Machine-learning estimates, not calculations

Task: estimate the estimated hybrid DFT (HSE06) result for Sc on Ga's site next to interstitial vanadium (V, which isn't a vacancy) in wurtzite GaN in P63mc.
Answer: binding energy (positive if they attract) (Sc_Ga(0) + vanadium_i(+1) → Sc_Ga–vanadium_i(+1)) 0.42 eV

Task: estimate the ML-predicted hybrid DFT (HSE06) result for a complex of C in an interstitial position and H in an interstitial position (C_i–H_i) in orthorhombic HfO2 in Pca21.
Answer: binding energy (positive if they attract) (C_i(-2) + H_i(+1) → C_i–H_i(-1)) 1.41 eV

Q: What does ML-predicted hybrid DFT (HSE06) give for a complex of a Mg-on-Ce substitution and Mn in an interstitial position (Mg_Ce–Mn_i) in fluorite CeO2?
A: The binding energy (positive if they attract) (Fermi level at mid-gap) is 2.22 eV.

Task: estimate the surrogate hybrid DFT (HSE06) result for a complex of an In-on-Al substitution and a Se-on-O substitution (In_Al–Se_O) in α-Al2O3 in R-3c.
Answer: binding energy (positive if they attract) (In_Al(0) + Se_O(+3) → In_Al–Se_O(+3)) 0.46 eV